ML estimates for possibly hypothetical materials (not first-principles results)

ML-r²SCAN gives AlLa3O6 (Cmc21, #36) a hole effective mass mh* of 3.4 mₑ.
ML-r²SCAN predicts that W2Sn9Se12S2 (P-1, #2) has a hole effective mass mh* of 1.28 mₑ.
ML-r²SCAN gives SrLaCuVO6 (Pc) a hole effective mass mh* of 3.8 mₑ.
ML-r2SCAN+rVV10 gives Hg3V6Ti2O22 (Cmc21, #36) a hole effective mass mh* of 5.2 mₑ.
ML-r²SCAN gives Lu2SiO4Te (Pbcm) a hole effective mass mh* of 0.73 mₑ.
ML-r²SCAN predicts that Hf2CaTeO8 (Cmmm, #65) has a hole effective mass mh* of 2.09 mₑ.
ML-r2SCAN+rVV10 predicts that Sb2Ge3O9 (P63/m, #176) has a hole effective mass mh* of 1.59 mₑ.
ML-r²SCAN predicts that LiPH2S4 (P1, #1) has a hole effective mass mh* of 2.45 mₑ.
ML-r²SCAN gives UK6O6 (R-3, #148) a hole effective mass mh* of 11.2 mₑ.
ML-r2SCAN+rVV10 gives C14H17N5 (P-1, #2) a hole effective mass mh* of 8.7 mₑ.
ML-HSE06 with spin-orbit coupling where it matters, averaged at 300 K, over all directions predicts that TlAgS (R3m, #160) has an average effective mass of holes with the HSE06 hybrid functional of 0.63 mₑ.
ML-r²SCAN predicts that W2MgLaO8 (P-1, #2) has a hole effective mass mh* of 8.7 mₑ.
ML-r2SCAN+U+rVV10 gives CoAgKBr4 (I-4, #82) a hole effective mass mh* of 3.6 mₑ.
ML-r2SCAN+rVV10 predicts that GeSiSe4 (P-42m) has a hole effective mass mh* of 0.91 mₑ.
ML-r²SCAN predicts that BaSrAg2Se2F2 (P4mm) has a hole effective mass mh* of 0.97 mₑ.
ML-HSE06 with spin-orbit coupling where it matters, averaged at 300 K, over all directions predicts that HfCoYN3 (Cm, #8) has an average effective mass of holes with the HSE06 hybrid functional of 1.75 mₑ.
ML-r2SCAN+rVV10 predicts that TlNaCl3 (R3, #146) has a hole effective mass mh* of 4.3 mₑ.
ML-r2SCAN+rVV10 gives K3NaCe2Se6 (C2/m) a hole effective mass mh* of 3.9 mₑ.
ML-r²SCAN predicts that K4Rb2Zn2O5 (C2/m) has a hole effective mass mh* of 14.3 mₑ.
ML-r2SCAN+U gives AlFeSr2Te5 (Cmc21, #36) a hole effective mass mh* of 1.06 mₑ.
ML-r2SCAN+rVV10 predicts that TlCsSeO4 (I-4, #82) has a hole effective mass mh* of 4.2 mₑ.
ML-r2SCAN+rVV10 gives O10H9BrN4Zn (P-1, #2) a hole effective mass mh* of 12.7 mₑ.
ML-r2SCAN+rVV10 gives C14H13BCaF2N3O (P-1) a hole effective mass mh* of 8.3 mₑ.
ML-r2SCAN+rVV10 predicts that AlGdCa6Sb3P3 (Cc, #9) has a hole effective mass mh* of 0.53 mₑ.
ML-r²SCAN gives Na2WO3(TeO3) (P21/c) a hole effective mass mh* of 3.7 mₑ.
ML-r2SCAN+rVV10, without spin-orbit coupling, averaged at 300 K, over all directions gives KC4O3SF9 (P-1, #2) an avg. mh* of 14.9 mₑ.
ML-r²SCAN predicts that Na2TeW2O10 (P-1, #2) has a hole effective mass mh* of 7.9 mₑ.
ML-r2SCAN+rVV10 predicts that AuSmLa2Te5 (Cmc21, #36) has a hole effective mass mh* of 0.45 mₑ.
an ML model of a calculation of effective masses (r2SCAN on HSE06's structure, without spin-orbit coupling) predicts that AlTlC4N4 (P-43m, #215) has an avg. mh* of 5.1 mₑ.
ML-r2SCAN+U predicts that Mn2BaO4 (Pbcn, #60) has a hole effective mass mh* of 5.9 mₑ.
ML-r2SCAN+rVV10 gives V10H12BBr3O2 (Pc, #7) a hole effective mass mh* of 11.2 mₑ.
ML-r2SCAN+rVV10 gives AlBa2TlS5 (Cmc21, #36) a hole effective mass mh* of 1.73 mₑ.